CoRhF6 in P-1 by ML-hybrid DFT (HSE06) => predicted smallest direct band-gap energy Eg,dir 1.45 eV
Cu3F6Mg19Pb6V in C2/m by ML-hybrid DFT (HSE06) => predicted smallest direct band-gap energy Eg,dir 0.63 eV
Al12AuCuH2O21Sr in Pmn21 by ML-r2SCAN+rVV10 => predicted smallest direct band-gap energy Eg,dir 1.03 eV
HSY in P-6m2 by ML-DFT (r2SCAN) => predicted smallest direct band-gap energy Eg,dir 2.50 eV
I2K3O9Sb in P-3m1 by ML-hybrid DFT (HSE06) => predicted smallest direct band-gap energy Eg,dir 2.42 eV
Cu2RbSe4V in Ama2 by ML-DFT (r2SCAN) => predicted smallest direct band-gap energy Eg,dir 1.14 eV
Li3TaS4 in I-43m by ML-r2SCAN+rVV10 => predicted smallest direct band-gap energy Eg,dir 2.08 eV
Li2Se2Sn in C2/c by ML-hybrid DFT (HSE06) => predicted smallest direct band-gap energy Eg,dir 1.66 eV
Cs6Fe2O5 in C2/m by ML-hybrid DFT (HSE06) => predicted smallest direct band-gap energy Eg,dir 2.82 eV
Ga2O5Rb4 in C2/c by ML-hybrid DFT (HSE06) => predicted smallest direct band-gap energy Eg,dir 4.16 eV
InScSe3Zn in P21/m by ML-hybrid DFT (HSE06) => predicted smallest direct band-gap energy Eg,dir 1.90 eV
strontium selenide (SrSe) in P4/nmm by ML-r2SCANh => predicted smallest direct band-gap energy Eg,dir 3.24 eV
BrCaGaS2 in P4/nmm by ML-DFT (r2SCAN) => predicted smallest direct band-gap energy Eg,dir 1.91 eV
AgAs2O7Y in P21 by ML-DFT (r2SCAN) => predicted smallest direct band-gap energy Eg,dir 2.62 eV
In4S4Si in Pa-3 by ML-DFT (r2SCAN) => predicted smallest direct band-gap energy Eg,dir 1.88 eV
CsLiSe3Th in Cmcm by ML-hybrid DFT (HSE06) => predicted smallest direct band-gap energy Eg,dir 3.23 eV
Ca2RhThO6 in P21/c by ML-DFT (r2SCAN) => predicted smallest direct band-gap energy Eg,dir 0.39 eV
Cs3LuO10PbSn2 in P21/c by ML-DFT (r2SCAN) => predicted smallest direct band-gap energy Eg,dir 1.31 eV
K3NbO3Se in P21/m by ML-DFT (r2SCAN) => predicted smallest direct band-gap energy Eg,dir 3.82 eV
BiO2Rb in Pbcm by ML-hybrid DFT (HSE06) => predicted smallest direct band-gap energy Eg,dir 3.92 eV
Al2O6SiSr in C2/c by ML-DFT (r2SCAN) => predicted smallest direct band-gap energy Eg,dir 4.75 eV
Ca8Sn2SrTe12Zr in P2/m by ML-r2SCANh => predicted smallest direct band-gap energy Eg,dir 1.04 eV
Tb3O4Cl in R-3m by ML-DFT (r2SCAN) (remark: 4f levels left out) => predicted smallest direct band-gap energy Eg,dir 4.91 eV
Ra3CoAs2O9 in Cc by ML-hybrid DFT (HSE06) => predicted smallest direct band-gap energy Eg,dir 4.35 eV
CaGd2Hg3O8Sr in P21/c by ML-hybrid DFT (HSE06) => predicted smallest direct band-gap energy Eg,dir 3.85 eV
C12H11IP2O in P-1 by ML-hybrid DFT (HSE06) => predicted smallest direct band-gap energy Eg,dir 3.74 eV
C8H8Cl4N4Zn in Cmcm by ML-r2SCAN+rVV10 => predicted smallest direct band-gap energy Eg,dir 3.07 eV
ordered AlAs0.2P0.8 in Cmc21 by ML-r2SCAN+rVV10 => predicted smallest direct band-gap energy Eg,dir 2.06 eV
O5SnTe in Pnma by ML-hybrid DFT (HSE06) => predicted smallest direct band-gap energy Eg,dir 2.76 eV
Ag2Cs2Li2Po7Th2 in P-1 by ML-r2SCAN+rVV10 => predicted smallest direct band-gap energy Eg,dir 1.23 eV
Mg2O3Rb2 in P21/m by ML-hybrid DFT (HSE06) => predicted smallest direct band-gap energy Eg,dir 4.22 eV
Cu8Ga7IrO16 in P1 by ML-hybrid DFT (HSE06) => predicted smallest direct band-gap energy Eg,dir 1.19 eV